Properties predicted by machine learning for materials that may not exist (not first-principles results):

crystal	space group	functional	ΔEf [eV atom⁻¹]
aluminum tantalum oxide (AlTaO)	#29	ML-r2SCAN	-1.64
Mg3(ScO3)(CO3)(OH)	#4	ML-HSE06	-2.53
Ag8Sn	I4/mmm	ML-r2SCAN	0.03
Al2Ca3Ge2O2	#166	ML-HSE06	-1.62